Values estimated by a neural network for possibly hypothetical materials (not first-principles results)

When amorphous indium-germanium-silicon-tellurium (4 at.% In, 5 at.% Ge, 42 at.% Si and 49 at.% Te) is calculated with ML-r2SCAN with HSE06's shift (remark: a learned potential made the glass; this method failed a lab check), the estimated optical gap E_opt from Tauc extrapolation is 1.00 eV. We ran ML-r2SCAN+rVV10 on C8H14B2F8N2 (space group P21/c) and found that its average electron effective mass is 8.5 mₑ. When a single Si ↔ Zn site swap in tetragonal Ba2Zn4GaSi3 (space group P-4m2) (charge: 0) is calculated with ML-DFT (r2SCAN), the formation energy of a close antisite pair is -0.11 eV. We ran ML-DFT (r2SCAN) on monoclinic LiDyP4O12 (space group C2/c) (remark: without LO-TO splitting) and found that its maximum zone-center phonon frequency (no LO-TO splitting) is 1329 cm^-1.